According to ML-r2SCAN, the a-SiO2/a-HfO2 heterostructure with a ternary oxide interlayer of 50 cation% Ga and 50 cation% Ho (remark: a learned potential made the glass; this method failed a lab check; the HfO2 is largely crystalline) has a threshold voltage shift of -0.146 V.
According to ML-r2SCAN, the a-SiO2/a-HfO2 heterostructure with a ternary oxide interlayer of 50 cation% Pa and 50 cation% Sr (remark: a learned potential made the glass; this method failed a lab check; the HfO2 is largely crystalline) has a threshold voltage shift of -0.563 V.
At the ML-r2SCAN level, the a-SiO2/a-HfO2 heterostructure with a ternary oxide interlayer of 75 cation% Yb and 25 cation% Dy (remark: a learned potential made the glass; this method failed a lab check; the HfO2 is largely crystalline) shows a threshold voltage shift of -0.300 V.
According to ML-r2SCAN, amorphous SiO2/HfO2 with a mixed-oxide dipole layer (50% Mg, 50% Ta, 10.9×10¹⁴ cations/cm²) (remark: a learned potential made the glass; this method failed a lab check; the HfO2 is largely crystalline) has a threshold voltage shift of -0.162 V.
At the ML-r2SCAN level, the a-SiO2/a-HfO2 heterostructure with a ternary oxide interlayer of 75 cation% Sm and 25 cation% Pb (remark: a learned potential made the glass; this method failed a lab check; the HfO2 is largely crystalline) shows a threshold voltage shift of -0.632 V.
At the ML-r2SCAN level, the a-SiO2/a-HfO2 heterostructure with a ternary oxide interlayer of 75 cation% Tb and 25 cation% Zr (remark: a learned potential made the glass; this method failed a lab check; the HfO2 is largely crystalline) shows a threshold voltage shift of -0.332 V.
At the ML-r2SCAN level, the a-SiO2/a-HfO2 heterostructure with a ternary oxide interlayer of 50 cation% Dy and 50 cation% Zr (remark: a learned potential made the glass; this method failed a lab check; the HfO2 is largely crystalline) shows a threshold voltage shift of -0.233 V.
According to ML-r2SCAN, the a-SiO2/a-HfO2 heterostructure with a ternary oxide interlayer of 75 cation% Y and 25 cation% Nb (remark: a learned potential made the glass; this method failed a lab check; the HfO2 is largely crystalline) has a threshold voltage shift of -0.284 V.
According to ML-r2SCAN, amorphous SiO2/HfO2 with an oxide layer of 75% Al and 25% Sn (remark: a learned potential made the glass; this method failed a lab check; the HfO2 is largely crystalline) has a threshold voltage shift of 0.088 V.
According to ML-r2SCAN, amorphous SiO2/HfO2 with a dipole layer of W oxide (remark: a learned potential made the glass; this method failed a lab check; the HfO2 is largely crystalline) has a threshold voltage shift of -0.222 V.
According to ML-r2SCAN, amorphous SiO2/HfO2 with an oxide layer of 50% Ce and 50% Gd (remark: a learned potential made the glass; this method failed a lab check; the HfO2 is largely crystalline) has a threshold voltage shift of -0.475 V.
At the ML-r2SCAN level, amorphous SiO2/HfO2 with an oxide layer of 75% Pb and 25% La (remark: a learned potential made the glass; this method failed a lab check; the HfO2 is largely crystalline) shows a threshold voltage shift of -0.849 V.